These calculated values have been blurred a little, so none is exact

wurtzite GaN, Mn at a Ga site next to a Li atom at an interstitial site | approximate HSE06 | ε(+2/+1) referenced to the valence band edge: 0.61 eV
C-type Y2O3, complex of F at an O site and F on the O site | approximate HSE06 | -1/-2 level, VBM-referenced: 6.24 eV
wurtzite AlN (space group P63mc), Li in place of one Al atom | approximate HSE06 | 0/-1 charge-state transition energy above the VBM: 0.85 eV
corundum (Al2O3), extra H atom between lattice sites adjacent to a single C atom replacing O | approximate HSE06 | +1/0 level relative to the VBM: 2.23 eV
low quartz (SiO2), N_O-Li_i complex | approximate HSE06 | transition level above valence band (+1/0): 2.22 eV
β-Si3N4 (space group P63/m), complex of a Ge_Si substitution and a Ti atom occupying a Si site | approximate HSE06 (remark: Ge_Si–Ti_Si(-3) has rearranged away from the named sites; some electrons of Ge_Si–Ti_Si(-3) may be the host's own) | position of the -1/-3 level above the VBM: 5.15 eV
monoclinic HfO2, nearest-neighbor pair of a Ta_Hf substitution and Sc on the Hf site | approximate HSE06 | transition level above valence band (-1/-2): 5.64 eV
4H-SiC, complex of a Sc atom occupying a Si site and a Sc_Si substitution | approximate HSE06 (remark: at or just beyond a band edge in HSE06) | +1/0 ionization level above the VBM: -0.5 eV
hexagonal GeO2, F at an O site next to Y on the Ge site | approximate HSE06 | energy of the 0/-2 transition above the valence band top: 5.31 eV
diamond, P on C's site next to P on C's site | approximate HSE06 (remark: P_C–P_C(-1) has rearranged away from the named sites; the host may rearrange around P_C–P_C(-1); P_C–P_C(-2) has rearranged away from the named sites; the host may rearrange around P_C–P_C(-2)) | -1/-2 thermodynamic level (from VBM): 4.73 eV
diamond cubic Si, P_Si substitutional defect directly beside interstitial Si | approximate HSE06 (remark: P_Si–Si_i(0) has rearranged away from the named sites; P_Si–Si_i(-1) has rearranged away from the named sites) | transition level above valence band (0/-1): 0.42 eV
bixbyite Sc2O3, complex of a N_O substitution and substitutional nitrogen on the oxygen sublattice | approximate HSE06 | thermodynamic +2/+1 level above the valence band: 2.17 eV